These calculated values have been blurred a little, so none is exact

Task: estimate the approximate HSE06 result for the -4 state of Ca on B moving with a neighbouring V_B in BAs (zinc-blende) (remark: The guest and the vacancy have formal charges of one sign, so they may repel, and be kept together only by the definition; The r2SCAN search in 216 sites also met a path whose top is at only about 3.2 eV).
Answer: migration barrier (in all three dimensions) 3.8 eV

Q: What does approximate r2SCAN give for the -1 state of Au interstitial in bixbyite Y2O3?
A: The hopping barrier for long-range diffusion (in all three dimensions) is 1.77 eV.

Q: What does approximate r2SCAN give for mobile interstitial Ni carrying total charge +2 in GeO2 [P3121] (α-quartz, unpaired electrons: 2)?
A: The migration barrier (along [0 0 1]) is 0.02 eV.

Task: estimate the approximate r2SCAN result for the interstitial C atom [0] in germanium (unpaired electrons: 2).
Answer: long-range migration barrier (in all three dimensions) 0.94 eV